Machine-learning estimates, not calculations

With ML-r²SCAN+rVV10, we obtain for NiAl(110) on PtCoO2(11−20) (delafossite structure) (remark: this method has passed no lab check, and failed one on pairs that react) a reversible work per unit area to separate the interface into two free surfaces of 2.8 J m⁻².

With ML-r²SCAN+rVV10, we obtain for cobalt aluminide (110)/B-terminated magnesium diboride (0001) (aluminium diboride type) (remark: this method has passed no lab check, and failed one on pairs that react) a reversible work per unit area to separate the interface into two free surfaces of 4.8 J m⁻².

Calculations on orthorhombic K₂PtS₂(001) on antiperovskite Sr₃BiN(110) with ML-r²SCAN+rVV10 yield a work per unit area to separate the interface into two free surfaces of 1 J m⁻².

With ML-r²SCAN+rVV10, we obtain for P21/c Mg3P2O8(011) on Fm-3m K2S(110) a work per unit area to separate the interface into two free surfaces of 0.5 J m⁻².

Calculations on I4/mcm V5Si3(110) on I41/amd Mo2N(001) with ML-r²SCAN+rVV10 yield a work per unit area to separate the interface into two free surfaces of 4.2 J m⁻².

With ML-r²SCAN+rVV10, we obtain for Fm-3m ErSb(100) on P21/m HfTe3(001) a work per unit area to separate the interface into two free surfaces of 0.5 J m⁻².

With ML-r²SCAN+rVV10, we obtain for cubic TiW(110) [bcc (110)] on orthorhombic La₂TiO₅(001) (remark: this method failed a lab check: work of separation) a work per unit area to separate the interface into two free surfaces of 2.3 J m⁻².

Calculations on orthorhombic FeAl₃Si₂(001) on B2 HoMg(100) with ML-r²SCAN+rVV10 yield a work per unit area to separate the interface into two free surfaces of 3.1 J m⁻².